{"formula": "In(SO3)(OH)", "sg": "Cc, monoclinic", "case": "(1 0 1) slab", "xc": "ML-r²SCAN", "ionization energy [eV]": 7.29}
{"formula": "ordered Hf0.5Zr0.5I4(1 -1 0) slab", "sg": "P-1, triclinic", "xc": "ML-r²SCAN", "ionization energy [eV]": 6.47}
{"formula": "CaZr2O5(3 1 0) slab", "sg": "C2/c, monoclinic", "xc": "ML-r²SCAN", "ionization energy [eV]": 6.20}
{"formula": "lead(II) titanate (PbTiO3)", "sg": "R-3, rhombohedral", "case": "(01-12) slab", "xc": "ML-r²SCAN+rVV10", "ionization energy [eV]": 5.35}
{"formula": "CrPoI", "sg": "F-43m", "case": "(110) surface", "xc": "ML-r²SCAN+rVV10", "ionization energy [eV]": 5.04}
{"formula": "TlFeTe2(0 1 0) slab", "sg": "C2/m, monoclinic", "xc": "ML-r²SCAN+rVV10", "ionization energy [eV]": 4.85}
{"formula": "Sr3Mn2O6", "sg": "I4/mmm", "case": "(100) surface", "xc": "ML-r²SCAN", "ionization energy [eV]": 3.24}
{"formula": "HgS2O7(0 0 1) slab", "sg": "P21/c, monoclinic", "xc": "ML-r²SCAN", "ionization energy [eV]": 8.53}
{"formula": "Cs12InAg2Br12(1 1 -3) slab", "sg": "P21/c, monoclinic", "xc": "ML-r²SCAN+rVV10", "ionization energy [eV]": 3.08}
{"formula": "Li2SrMnAs2O8(0 1 0) slab", "sg": "P21/c, monoclinic", "xc": "ML-r²SCAN+U", "ionization energy [eV]": 5.74}
{"formula": "magnesium carbodiimide (MgCN2)", "sg": "I-42d, tetragonal", "case": "(1 1 0) slab", "xc": "ML-r²SCAN", "ionization energy [eV]": 5.97}
{"formula": "barium fluoride iodide (BaIF)", "sg": "Pnma, orthorhombic", "case": "(0 0 1) slab", "xc": "ML-r²SCAN+rVV10", "ionization energy [eV]": 6.61}
{"formula": "half-Heusler lithium zinc antimonide(1 1 0) slab", "xc": "ML-r²SCAN+rVV10", "ionization energy [eV]": 4.05}
{"formula": "Li2PbSe3", "sg": "C2/m", "case": "(010) surface", "xc": "ML-r²SCAN", "ionization energy [eV]": 5.70}
{"formula": "NaCdZnAlS4(2 1 3) slab", "sg": "I-4, tetragonal", "xc": "ML-r²SCAN+rVV10", "ionization energy [eV]": 5.82}
{"formula": "zinc monoselenide (ZnSe)", "sg": "P63/mmc, hexagonal", "case": "(0001) slab", "xc": "ML-LDA", "ionization energy [eV]": 5.75}
{"formula": "Sm2IrO6", "sg": "P21/c", "case": "(010) surface", "xc": "ML-r²SCAN", "remark": "4f levels left out", "ionization energy [eV]": 5.94}
{"formula": "AuGeNbO5(0 0 1) slab", "sg": "P21/c, monoclinic", "xc": "ML-r²SCAN", "ionization energy [eV]": 6.65}
{"formula": "Cs2ZnPb(1 0 0) slab", "sg": "Cmcm, orthorhombic", "xc": "ML-r²SCAN", "ionization energy [eV]": 1.49}
{"formula": "ZrSnO4(0 1 0) slab", "sg": "P2/c, monoclinic", "xc": "ML-r²SCAN", "ionization energy [eV]": 7.40}
{"formula": "CsI5(1 0 0) slab", "sg": "Cmcm, orthorhombic", "xc": "ML-r²SCAN+rVV10", "ionization energy [eV]": 6.00}
{"formula": "GdBr2I(0 0 1) slab", "sg": "C2/m, monoclinic", "xc": "ML-r²SCAN+rVV10", "ionization energy [eV]": 7.34}
{"formula": "ordered AsTe0.5S2.5(1 0 1) slab", "sg": "Pmmn, orthorhombic", "xc": "ML-r²SCAN+rVV10", "ionization energy [eV]": 5.78}
{"formula": "Ag3AuO2", "sg": "R-3m", "case": "(01-12) surface", "xc": "ML-r²SCAN", "ionization energy [eV]": 5.52}